Estimated by a model fitted to DFT

Calculations on HoHg(100) deposited on Tm(10-11) with surrogate r2SCAN+rVV10 yield a work of separation (WoS) of 2.58 J m-2.

With surrogate r2SCAN+rVV10, we obtain for Ru2Si(010) deposited on BaMgF4(010) (remark: this method failed a lab check: work of separation) a work of separation (WoS) of 0.54 J m-2.

Calculations on Pm-3m LaCd(100) on Fm-3m Co2MnSi(110) with surrogate r2SCAN+rVV10 yield a work of separation (WoS) of 3.01 J m-2.

With surrogate r2SCAN+rVV10, we obtain for I4/mmm Cs2HgO2(001) on Pnnm In4Te3(010) a work of separation (WoS) of 0.34 J m-2.

Calculations on La(001) on LaAlO3(11−20) (rhombohedral perovskite structure) with surrogate r2SCAN+rVV10 (remark: this method failed a lab check: a work of adhesion's change between two substrates) yield an interfacial cleavage energy of 1.43 J m-2.

With surrogate r2SCAN+rVV10, we obtain for Pmmn Ag3Sn(001) on Fm-3m LaSe(100) a work of separation (WoS) of 1.3 J m-2.

With surrogate r2SCAN+rVV10, we obtain for CaAg(001) deposited on WN(10-10) a work of separation (WoS) of 1.81 J m-2.

Calculations on WB2(0001) deposited on CaMoO4(101) with surrogate r2SCAN+rVV10 (remark: this method failed a lab check: work of separation) yield a work of separation (WoS) of 1.56 J m-2.

Calculations on YPt2(100) deposited on ScPt3(100) with surrogate r2SCAN+rVV10 yield a work of separation (WoS) of 3.68 J m-2.

With surrogate r2SCAN+rVV10, we obtain for P4/nmm BiOF(001) on P21/c NdS2(100) a work of separation (WoS) of 0.7 J m-2.

Calculations on ZrTe3(10-1) deposited on ZrTe(10-10) with surrogate r2SCAN+rVV10 yield a work of separation (WoS) of 0.49 J m-2.

Calculations on TiSi2(001) (Cmcm) deposited on VNi3(101) with surrogate r2SCAN+rVV10 yield a work of separation (WoS) of 4.6 J m-2.

With surrogate r2SCAN+rVV10, we obtain for Pna21 ZnCl2(100) on Pnma CuSbS2(001) a work of separation (WoS) of 0.67 J m-2.

With surrogate r2SCAN+rVV10, we obtain for hexagonal Co(10-10) deposited on InP(111)B (remark: this method failed a lab check: work of separation) a work of separation (WoS) of 2.7 J m-2.

With surrogate r2SCAN+rVV10, we obtain for CoCr2O4(100) deposited on MgSiAs2(101) a work of separation (WoS) of 2.25 J m-2.

With surrogate r2SCAN+rVV10, we obtain for Pd7Se4(100) deposited on TiAl3(112) a work of separation (WoS) of 3.1 J m-2.